Surrogate-model predictions

ML-estimated r²SCAN+rVV10 run on P63/mmc Lu(0001) on I-42d AgAlSe2(101) (remark: this method failed a lab check: work of separation) finished: work of separation (WoS) = 2.3 J m-2
ML-estimated r²SCAN+rVV10 run on TiN(001) on ZrSi2(001) (C49 structure) (remark: this method has passed no lab check, and failed one on pairs that react) finished: interfacial cleavage energy = 1.79 J m-2
ML-estimated r²SCAN+rVV10 run on Ca(111) on a V-terminated A15-structured V3Si(001) substrate (remark: this method has passed no lab check, and failed one on pairs that react) finished: interfacial cleavage energy = 2.12 J m-2
ML-estimated r²SCAN+rVV10 run on F-43m CdS(100) on R-3m LiRhO2(10-14) finished: work of separation (WoS) = 1.15 J m-2